A fitted model's guesses:

## a-Zr0.8Nb0.2O2.1/single-layer MoS2 stack
ML-r2SCAN with hybrid band edges results
remark: a learned potential made the glass; this method failed a lab check
barrier height for electrons going from MoS2 to Zr0.8Nb0.2O2.1: 1.34 eV